Neural-network predictions (not calculations).

[ML-DFT (r2SCAN)] CaPdO3 in P63mc: in-plane electron effective mass m*ab = 3.5 m_e
[ML-r2SCAN+rVV10] tetragonal CeIO in #129: in-plane electron effective mass m*ab = 2.79 m_e
[ML-DFT (r2SCAN)] tetragonal Hf₃IrO₁₂Sr₄ in #83: in-plane electron effective mass m*ab = 4.2 m_e
[ML-DFT (r2SCAN)] rhombohedral ordered Si₀.₅Ge₀.₅F₃ in #148: in-plane electron effective mass m*ab = 1.19 m_e
[ML-r2SCAN+rVV10] rhombohedral ordered K₀.₅Li₀.₅CdBr₃ in #160: in-plane electron effective mass m*ab = 0.35 m_e
[ML-DFT (r2SCAN)] rhombohedral CsS₂Sm in #166: in-plane electron effective mass m*ab = 0.47 m_e
[ML-r2SCAN+U] KGe(CO3)F in P-6c2: in-plane electron effective mass m*ab = 0.97 m_e
[ML-DFT (r2SCAN)] rhombohedral NaO₂Sm in #166: in-plane electron effective mass m*ab = 0.65 m_e